Predictions of a model fitted to DFT for real and hypothetical materials (not calculations).

Compound & Method & Remark & Result \\
\hline
Te36Si21As16Se14Ga13 glass & ML-HSE06 hybrid DFT & a learned potential made the glass & estimated energy gap excluding band tails 1.79 eV \\
Se74S14As12 glass & ML-HSE06 hybrid DFT & a learned potential made the glass & estimated energy gap excluding band tails 2.28 eV \\
amorphous Al55Si34Mg6Ti5 oxide & ML-r2SCAN meta-GGA & a learned potential made the glass & estimated energy gap including band tails 3.32 eV \\
Te73Ga17Se10 glass & ML-HSE06 hybrid DFT & a learned potential made the glass & estimated energy gap excluding band tails 1.27 eV \\
Ta2O5-Al2O3-TiO2 glass (38.7 mol% Al2O3 and 19.8 mol% TiO2, balance Ta2O5) & ML-r2SCAN meta-GGA & a learned potential made the glass & estimated energy gap including band tails 3.38 eV \\
Y2O3-Ga2O3-Al2O3 glass (38 mol% Ga2O3 and 8 mol% Al2O3, balance Y2O3) & ML-HSE06 hybrid DFT & a learned potential made the glass & estimated energy gap including band tails 4.73 eV \\
amorphous S16Si30Se27Te27 & ML-HSE06 hybrid DFT & a learned potential made the glass & estimated energy gap excluding band tails 2.36 eV \\
Se59Sb14Te14As13 glass & ML-r²SCAN+D3 & a learned potential made the glass & estimated energy gap excluding band tails 1.22 eV \\